# Output of a DFT surrogate for possibly hypothetical materials

| crystal | space group | case | method | remark | result |
|---|---|---|---|---|---|
| PtIn6Ge2O9 | Fm-3m, cubic | - | ML-HSEsol | - | estimated band gap 2.64 eV |
| amorphous 82.4SiO2·17.6Y2O3 | - | - | ML-HSE06 hybrid DFT | a learned potential made the glass | estimated gap with tail states 5.84 eV |
| Ca2CrN3 | P-1, triclinic | V_Ca^{0} defect, at the Ca-rich extreme | ML-r2SCAN meta-GGA | - | formation energy 4.12 eV |
| AlGeSe | R-3m | (0001) surface | ML-RPBE | - | adsorption energy of COOH by RPBE 1.02 eV |
| amorphous In24As33S43 | - | - | ML-r²SCAN with HSE06's shift | a learned potential made the glass; this method failed a lab check | estimated Tauc gap 1.33 eV |
| amorphous S79Mg21 oxide | - | - | ML-r²SCAN+rVV10 | a learned potential made the glass | formation energy -1.97 eV/atom |
| Zr2Mn3Pt | P6_3/mmc, hexagonal | - | ML-r2SCAN meta-GGA | - | shear modulus 78 GPa |
| R-3m TlBiTe2(01-12) on Fm-3m CaTe(100) | - | - | ML-r²SCAN+rVV10 | this method failed a lab check | work of separation 0.43 J/m² |
| Tc2NiGa3 (130) | Pmmm, orthorhombic | - | ML-r2SCAN meta-GGA | - | surface energy 1.61 J/m² |
| Ca2InRhO6 (10-1) | P2_1/c, monoclinic | from the bulk band edges | ML-HSE06 hybrid DFT | - | ionization energy 6.36 eV |
| Pd37Se6 (111) | Amm2, orthorhombic | - | ML-r²SCAN+rVV10 | - | surface energy 1.49 J/m² |
| Nb6Fe3Ag10S24 | Pmc2_1, orthorhombic | - | ML-r²SCAN+rVV10 | - | electron effective mass 5.5 electron masses |
| double-layer AsGeTe | - | - | ML-r²SCAN+rVV10 | this method failed a lab check | work of separation 0.296 J/m² |
| amorphous 55Al2O3·45La2O3 | - | - | ML-HSE06 hybrid DFT | a learned potential made the glass | estimated gap with tail states 5.16 eV |
| Sr12La3GdTe16 (110) | Fm-3m, cubic | - | ML-r2SCAN meta-GGA | - | surface energy 0.51 J/m² |
| Ta2Zn3 | Cmcm | - | ML-r2SCAN meta-GGA | - | mean linear thermal expansion at 300 K 9.9 ppm/K |